Formula & Space group & Method & Optical absorption edge at 1 μm⁻¹ (direct transitions only) [eV] \\
\hline
RbK2TlI4 & P2/m & ML-r²SCAN+rVV10 shifted to the HSE06 gap & 4.42 \\
Al3AgTe2AsN & Cmm2 & ML-r²SCAN+rVV10 shifted to the HSE06 gap & 1.85 \\